Crystal  Theory  Remark  Result
Pa-3 MgSe2(100) on Fd-3m Si(100), fit 2  ML-r²SCAN+rVV10 with HSE06 band edges  -  hole barrier from MgSe<sub>2</sub> into Si -0.6 eV
R-3m CdCl2(0001) on F-43m AlAs(110), fit 2  ML-r²SCAN+rVV10 with HSE06 band edges  -  hole barrier from CdCl<sub>2</sub> into AlAs -3.1 eV
YCuO<sub>2</sub>(11-22)/AlInAs<sub>2</sub>(100) [zincblende (110)] junction  ML-r²SCAN+rVV10 with HSE06 band edges  -  hole barrier from YCuO<sub>2</sub> into AlInAs<sub>2</sub> -1.1 eV
Ba<sub>5</sub>Ta<sub>4</sub>O<sub>15</sub>(0001)/InP(110) junction  ML-r²SCAN+rVV10 with HSE06 band edges  -  hole barrier from Ba<sub>5</sub>Ta<sub>4</sub>O<sub>15</sub> into InP -2.0 eV
hexagonal BN(0001)/PbSe(110) junction  ML-r²SCAN+rVV10 with HSE06 band edges  -  hole barrier from BN into PbSe -2.1 eV
NaI(100)/CuInO<sub>2</sub>(01-12) junction  ML-r²SCAN+rVV10 with HSE06 band edges  -  hole barrier from NaI into CuInO<sub>2</sub> -0.8 eV
rhombohedral Al<sub>2</sub>O<sub>3</sub>(01-12)/GeSb<sub>2</sub>Te<sub>4</sub>(0001) junction  ML-r²SCAN+rVV10 with HSE06 band edges  -  hole barrier from Al<sub>2</sub>O<sub>3</sub> into GeSb<sub>2</sub>Te<sub>4</sub> -3.3 eV
La<sub>2</sub>SiO<sub>5</sub>(100)/Sr<sub>2</sub>Si(001) junction  ML-r²SCAN+rVV10 with HSE06 band edges  -  hole barrier from La<sub>2</sub>SiO<sub>5</sub> into Sr<sub>2</sub>Si -4.4 eV
LaOF(101)/PtF<sub>4</sub>(100) junction  ML-r²SCAN+rVV10 with HSE06 band edges  -  hole barrier from LaOF into PtF<sub>4</sub> 0.9 eV
P4/nmm PrOI(001) on I41/a SrAu2O4(112)  ML-r²SCAN+rVV10 with HSE06 band edges  4f levels left out  hole barrier from PrOI into SrAu<sub>2</sub>O<sub>4</sub> -0.1 eV
KO(010)/Sr<sub>3</sub>Ti<sub>2</sub>O<sub>7</sub>(001) junction, coincidence cell 2  ML-r²SCAN+rVV10 with HSE06 band edges  -  hole barrier from KO into Sr<sub>3</sub>Ti<sub>2</sub>O<sub>7</sub> 0.2 eV
ZnGeAs<sub>2</sub>(101)/CuAlTe<sub>2</sub>(110) junction  ML-r²SCAN+rVV10 with HSE06 band edges  -  hole barrier from ZnGeAs<sub>2</sub> into CuAlTe<sub>2</sub> 0.3 eV
TaBO<sub>4</sub>(110)/CaF<sub>2</sub>(111) junction, coincidence cell 2  ML-r²SCAN+rVV10 with HSE06 band edges  -  hole barrier from TaBO<sub>4</sub> into CaF<sub>2</sub> 1.8 eV
TlSe(110)/Sr<sub>3</sub>Sn<sub>2</sub>O<sub>7</sub>(100) junction  ML-r²SCAN+rVV10 with HSE06 band edges  -  hole barrier from TlSe into Sr<sub>3</sub>Sn<sub>2</sub>O<sub>7</sub> 2.1 eV
PdSe<sub>2</sub>(001)/SiB<sub>3</sub>(110) junction  ML-r²SCAN+rVV10 with HSE06 band edges  -  hole barrier from PdSe<sub>2</sub> into SiB<sub>3</sub> 0.9 eV
NaInSe<sub>2</sub>(10-14)/KBr(100) junction  ML-r²SCAN+rVV10 with HSE06 band edges  -  hole barrier from NaInSe<sub>2</sub> into KBr 1.5 eV
I4/mmm BaO2(001) on P2/c MgWO4(010)  ML-r²SCAN+rVV10 with HSE06 band edges  -  hole barrier from BaO<sub>2</sub> into MgWO<sub>4</sub> 1.8 eV
Lu<sub>2</sub>Ti<sub>2</sub>O<sub>7</sub>(110)/HfGeO<sub>4</sub>(103) junction  ML-r²SCAN+rVV10 with HSE06 band edges  -  hole barrier from Lu<sub>2</sub>Ti<sub>2</sub>O<sub>7</sub> into HfGeO<sub>4</sub> -0.1 eV
P-3m1 Ba5Nb4O15(0001) on I4/mmm BaO2(001)  ML-r²SCAN+rVV10 with HSE06 band edges  -  hole barrier from Ba<sub>5</sub>Nb<sub>4</sub>O<sub>15</sub> into BaO<sub>2</sub> -1.0 eV
AgGaS<sub>2</sub>(101)/Ge(100) junction, coincidence cell 2  ML-r²SCAN+rVV10 with HSE06 band edges  -  hole barrier from AgGaS<sub>2</sub> into Ge -1.4 eV
ScF<sub>3</sub>(110)/Ba<sub>2</sub>ZnO<sub>3</sub>(001) junction  ML-r²SCAN+rVV10 with HSE06 band edges  -  hole barrier from ScF<sub>3</sub> into Ba<sub>2</sub>ZnO<sub>3</sub> -3.8 eV
CdP<sub>2</sub>(110)/WSe<sub>2</sub>(0001) junction  ML-r²SCAN+rVV10 with HSE06 band edges  -  hole barrier from CdP<sub>2</sub> into WSe<sub>2</sub> 0.3 eV
DyCl<sub>3</sub>(010)/Gd<sub>2</sub>O<sub>3</sub>(110) junction  ML-r²SCAN+rVV10 with HSE06 band edges  4f levels left out  hole barrier from DyCl<sub>3</sub> into Gd<sub>2</sub>O<sub>3</sub> -2.3 eV
P41212 TeO2(101) on Fm-3m NdN(100)  ML-r²SCAN+rVV10 with HSE06 band edges  4f levels left out  hole barrier from TeO<sub>2</sub> into NdN -2.1 eV